amorphous NiLaBN (atomic ratio Ni:La:B:N = 54:11:26:9) by ML-r2SCAN (remark: a learned potential made the glass; the modulus is about 15% above a fully relaxed glass's) -> Young's modulus 113 GPa
Al0.875Ga0.125N/In0.125Al0.4375Ga0.4375N on GaN(0001) by ML-HSE06 + spin-orbit coupling (remark: this method failed a lab check) -> electron barrier from the first layer into the second -1.02 eV
DyNi4In (F-43m), (110) surface by ML-r2SCAN -> adsorption energy of O by r2SCAN -1.39 eV
rubidium indium selenide (RbIn5Se8) (C2/m) by ML-r²SCAN+rVV10 -> formation energy -0.80 eV per atom
C10H10N2O3 (001) (P-1) by an ML model of the study of adsorption in HSE06 (starting from r²SCAN's structures) -> adsorption energy of F by HSE06 0.98 eV
indium vanadium oxide (InV3O9) (P21/m) by ML-r2SCAN -> predicted band gap 2.59 eV
junction between KSb0.5Ta0.5O3 and AgSb0.25Ta0.75O3, coherently strained to (001)-oriented KTaO3 by an ML model of a dielectric-dependent hybrid + spin-orbit coupling (remark: this method failed a lab check) -> electron barrier from the first layer into the second -0.73 eV
junction between β-Ga2O3 and β-AlGa0.75In0.25O3, coherently strained to (010)-oriented β-AlGaO3 by an ML model of a dielectric-dependent hybrid + spin-orbit coupling (remark: this method failed a lab check) -> electron barrier from the first layer into the second 0.61 eV
amorphous Si–Mg–B–O (24.3 at.% Si, 8.1 at.% Mg, 4.4 at.% B and 63.2 at.% O) by ML-r²SCAN+rVV10 (remark: a learned potential made the glass) -> density 2.38 g/cm³
YScO2Se (P21/m), Zr on Sc's site, in the growth that favours it most by ML-r²SCAN with HSE06 band edges (remark: further charges may be stable) -> formation energy with Fermi level in mid gap -0.59 eV
Pbcn calcium metaniobate (010) with a P-6m2 molybdenum monocarbide (10-10) overlayer by ML-r²SCAN+rVV10 with HSE06 band edges (remark: this method failed a lab check) -> electron barrier 1.38 eV
monolayer HfSe2 on Ru(0001) by ML-r²SCAN+rVV10 -> unrelaxed work of separation 1.37 J/m²
ScPt/cadmium sulfide (10-10) by ML-r2SCAN -> interface energy -0.63 J/m²
Pd2Ga on Ga2AsSb(001) by ML-r2SCAN -> interface energy 0.64 J/m²
BaZrN2 (P4/nmm), interstitial Zr, in the growth that favours it most by ML-r²SCAN with HSE06 band edges (remark: further charges may be stable) -> formation energy with Fermi level in mid gap 0.64 eV
tantalum cobalt germanide (Ta2Co3Ge) (P63/mmc) by ML-r2SCAN -> bulk modulus 231 GPa
YPt2 on BeTe(110) by ML-r2SCAN -> interface energy 0.22 J/m²
calcium tin telluride (CaSnTe2) (C2/m), Te-site F by ML-HSE06 (remark: further charges may be stable) -> transition level above valence band (+1/0) 0.81 eV
AgBi2S5SnTl (R3m) by ML-HSE06 -> predicted band gap 0.74 eV
MnSiO3 (C2/c) by ML-r²SCAN0 (remark: without LO-TO splitting) -> highest zone-center phonon 1105 cm⁻¹
tin monoxide monolayer on an indium(101) electrode by ML-r²SCAN+rVV10 with HSE06 band edges (remark: this method failed a lab check) -> electron barrier 1.57 eV
LuSi on Ge(111) by ML-r²SCAN with HSE06 band edges (remark: this method failed a lab check) -> electron barrier 0.43 eV
junction between Al0.1875In0.8125As and indium arsenide, coherently strained to (110)-oriented InAs by ML-HSE06 + spin-orbit coupling (remark: this method failed a lab check) -> electron barrier from the first layer into the second -0.18 eV
titanium vanadium nitride (TiV5N3) (Cm) by ML-r2SCAN -> shear modulus 143 GPa